Calculated results with some random noise added

{"formula": "monoclinic ZrO2", "case": "Hf on Zr's site next to Nb on Zr's site", "xc": "approximate HSE06", "binding energy (positive if they attract) (Hf_Zr(0) + Nb_Zr(0) → Hf_Zr–Nb_Zr(0)) [eV]": 0.23}